Rough figures, taken from calculations and perturbed at random

Compound; Symmetry; Case; Method; Remark; Result
baddeleyite-type HfO2; -; (H_i–C_O) defect complex; approximate DFT-HSE06; -; transition level ε(-/3-) measured from the VBM 4.77 eV
diamond cubic Si; -; (Cl_i–Ge_Si) defect complex; approximate DFT-HSE06; -; binding energy (Ge_Si^0 + Cl_i^0 -> (Ge_Si-Cl_i)^0, energy released on pairing) -0.08 eV
alpha-GaN; -; (v_Ga–Zn_Ga) defect complex; approximate DFT-HSE06; "Zn_Ga–v_Ga(0) can rearrange into a lower defect; the host may rearrange around Zn_Ga–v_Ga(0); Zn_Ga–v_Ga can rearrange into a lower defect"; transition level ε(0/-) measured from the VBM 1.1 eV
Si3N4; P63/m; P migration by the interstitial mechanism, β-phase, charge +1; approximate DFT-HSE06; -; Em along [0 0 1] 0.63 eV
wurtzite ZnO; -; (Si_Zn–F_O) defect complex; approximate DFT-HSE06; "F_O–Si_Zn(+1) has rearranged away from the named sites; at or just beyond a band edge in HSE06"; transition level ε(3+/+) measured from the VBM 2.28 eV
monoclinic ZrO2; P21/c; Al on Zr's site next to Hf on Zr's site; approximate DFT-HSE06; -; transition level ε(0/-) measured from the VBM 0.57 eV
alpha-Al2O3; -; (Ti_Al–Ge_Al) defect complex; approximate DFT-HSE06; -; transition level ε(2+/+) measured down from the CBM 4.83 eV
alpha-quartz SiO2; P3221; Al on Si's site next to Zr on Si's site; approximate DFT-HSE06; -; binding energy (neutral defects, energy released on pairing) -0.24 eV
4H-SiC; -; (O_i–S_C) defect complex; approximate DFT-HSE06; S_C–O_i(+2) is lower with its parts further apart; binding energy (S_C^2+ + O_i^0 -> (S_C-O_i)^2+, energy released on pairing) 0.18 eV
2H-MoS2; P63/mmc; vacancy of S next to interstitial H; approximate DFT-HSE06; -; binding energy (p-type limit, EF = Ev, energy released on pairing) 1.09 eV
bcc Mo; -; diffusion of the W_Mo-v_Mo complex; approximate DFT-r2SCAN; -; Em (3D) 1.59 eV
wurtzite AlN; P63mc; (v_N–Zn_Al) defect complex; approximate DFT-HSE06; -; binding energy (n-type limit, EF = Ec, energy released on pairing) 0.04 eV
bixbyite In2O3; -; germanium diffusing interstitially, +4 charge state; approximate DFT-r2SCAN; r2SCAN's barrier changed by -0.67 eV from the smaller supercell to the larger, so it may not be converged in the cell's size; Em (3D) 1.35 eV
cubic GaAs; -; (Se_As–Be_Ga) defect complex; approximate DFT-HSE06; -; binding energy (Be_Ga^- + Se_As^+ -> (Be_Ga-Se_As)^0, energy released on pairing) 0.77 eV
cubic BN; F-43m; (H_i–v_B) defect complex; approximate DFT-HSE06; -; binding energy (v_B^0 + H_i^+ -> (v_B-H_i)^+, energy released on pairing) 3.6 eV
tetragonal HfSiO4; I41/amd; (Ti_Hf–Si_Hf) defect complex; approximate DFT-HSE06; Si_Hf–Ti_Hf(-4) may not be converged; transition level ε(3-/4-) measured from the VBM 7.27 eV